Rough figures, taken from calculations and perturbed at random.

The approximate HSE06 functional places the binding energy (positive if they attract) (between neutral defects) for the (Si$_\text{Zr}$–Nb$_\text{Zr}$) defect complex in monoclinic ZrO$_{2}$ (P2$_{1}$/c, #14) at 0.42 eV.
If you need the binding energy (positive if they attract) (between neutral defects) for Ge on Ga's site next to a vacancy of Ga in wurtzite GaN (P63mc), approximate HSE06 gives about 2.60 eV.
At the approximate HSE06 level, the binding energy (positive if they attract) (between neutral defects) for the (O$_\text{i}$–H$_\text{i}$) defect complex in 4H-SiC is 1.1 eV.
In the approximate HSE06 description of the (Sn$_\text{Si}$–Mg$_\text{Si}$) defect complex in quartz (SiO$_{2}$) (P3$_{2}$21, #154) (remark: the host may rearrange around Mg_Si–Sn_Si(0); the host may rearrange around Mg_Si(0)), the binding energy (positive if they attract) (between neutral defects) is about 1.87 eV.
Property: binding energy (positive if they attract) (between neutral defects); system: B on Si's site next to B on Si's site in zinc-blende SiGe (F-43m, an ordered alloy) (remark: B_Si–B_Si(-2) can rearrange into a lower defect; B_Si(-1) can rearrange into a lower defect); approximate HSE06 value: about -0.61 eV.
